Crystal, Symmetry, Functional, Unscreened free-carrier plasma energy ħω_p [eV]
LaCrIn₆Fe₈Ni₆, No. 187, ML-r²SCAN, 2.99
HfIn₁₃, No. 129, ML-r²SCAN, 4.86